Estimates for ideal, clean interfaces

CaGa4O7 (100)/InPS4 (100) by surrogate r2SCAN+rVV10 → separation work 0.9 J/m²
LiZn (100)/Cs2P3 (111) by surrogate r2SCAN+rVV10 (remark: this method failed a lab check: work of separation) → separation work 0.4 J/m²
LaCd (100)/tungsten disilicide (110) by surrogate r2SCAN+rVV10 → separation work 2.9 J/m²
Nb4AlC3 (0001)/gallium arsenide (100) by surrogate r2SCAN+rVV10 (remark: this method failed a lab check: work of separation) → separation work 2.9 J/m²
iron (110)/ditungsten carbide (101) (ζ-Fe2N structure) interface by surrogate r2SCAN+rVV10 (remark: this method has passed no lab check, and failed one on pairs that react) → ideal work of separation (W_sep) 4.7 J/m²
HgCdTe2 (001) [zincblende (100)]/calcium oxide (100) by surrogate r2SCAN+rVV10 → separation work 0.4 J/m²
Ti2Se (100)/LiPb (11-20) by surrogate r2SCAN+rVV10 → separation work 1.7 J/m²
ScPt (110)/beryllium sulfide (110) by surrogate r2SCAN+rVV10 (remark: this method failed a lab check: work of separation) → separation work 1.4 J/m²
boron arsenide (111)A/sodium yttrium sulfide (0001) by surrogate r2SCAN+rVV10 → separation work 0.3 J/m²
zinc aluminate (100)/CZTSe (001) by surrogate r2SCAN+rVV10 → separation work 1.3 J/m²
arsenic telluride (001)/BaMg2Bi2 (10-11) by surrogate r2SCAN+rVV10 → separation work 0.5 J/m²
YAg (100)/titanium disilicide (021) (Cmcm) by surrogate r2SCAN+rVV10 → separation work 3.1 J/m²
copper (100)/zinc tin phosphide (100) by surrogate r2SCAN+rVV10 (remark: this method failed a lab check: work of separation) → separation work 1.7 J/m²
Fm-3m Li2Te(111) on P-3m1 SrMg2As2(10-11) by surrogate r2SCAN+rVV10 → separation work 0.7 J/m²
tantalum disilicide (0001)/ScAlN2 (010) [wurtzite (10-10)] by surrogate r2SCAN+rVV10 (remark: this method failed a lab check: work of separation) → separation work 2.4 J/m²
SrHg (111)/ThRh3 (100) by surrogate r2SCAN+rVV10 → separation work 2.8 J/m²
FeNi3 (100)/cobalt(II) fluoride (100) by surrogate r2SCAN+rVV10 (remark: this method failed a lab check: work of separation) → separation work 1.1 J/m²
P-6m2 GaSe(0001) on R-3m NiBr2(0001) by surrogate r2SCAN+rVV10 → separation work 0.3 J/m²
6H silicon carbide (0001)B/silver selenate (001) by surrogate r2SCAN+rVV10 → separation work 2.1 J/m²
P6/mmm NbB2(11-20) on I4/mmm Hf3Te2(001) by surrogate r2SCAN+rVV10 → separation work 0.8 J/m²
AgScO2 (01-12)/Sr3SiO (010) by surrogate r2SCAN+rVV10 → separation work 1.2 J/m²
I4/mmm Ba2ZrO4(001) on P-3m1 Ba3MgNb2O9(01-11) by surrogate r2SCAN+rVV10 → separation work 2.8 J/m²
P-3m1 PtSe2(0001) on P63/mmc Zr2InN(10-10) by surrogate r2SCAN+rVV10 → separation work 1.2 J/m²
Cu3Sn (100)/cesium hexafluorogermanate (111) by surrogate r2SCAN+rVV10 (remark: this method failed a lab check: work of separation) → separation work 0.2 J/m²
Nb3Si (100)/hafnium dodecaboride (100) by surrogate r2SCAN+rVV10 → separation work 4.5 J/m²
tantalum ditelluride (20-1)/Pd4Se (001) by surrogate r2SCAN+rVV10 → separation work 1.7 J/m²
indium (110)/silver gallium telluride (101) by surrogate r2SCAN+rVV10 (remark: this method failed a lab check: work of separation) → separation work 0.7 J/m²
zirconium dihydride (101)/Rb2HgO2 (001) by surrogate r2SCAN+rVV10 (remark: this method failed a lab check: work of separation) → separation work 0.2 J/m²
platinum silicide (101)/gadolinium scandate (001) by surrogate r2SCAN+rVV10 (remark: this method failed a lab check: work of separation) → separation work 1.6 J/m²
dinickel silicide (101)/ruthenium aluminide (111) by surrogate r2SCAN+rVV10 → separation work 4.5 J/m²
YPt2 (111)/yttrium scandate (110) by surrogate r2SCAN+rVV10 (remark: this method failed a lab check: work of separation) → separation work 2.3 J/m²
Ir(001) on Re-ended ReB2(0001) (rhenium diboride structure) by surrogate r2SCAN+rVV10 (remark: this method has passed no lab check, and failed one on pairs that react) → ideal work of separation (W_sep) 6.2 J/m²